Estimates for ideal, clean interfaces

Calculations on P63/mmc AlTi4N3(0001) on R-3 CaSnF6(11-20) with ML-r²SCAN+rVV10 (remark: this method failed a lab check: work of separation) yield a work of separation of 3.1 J/m².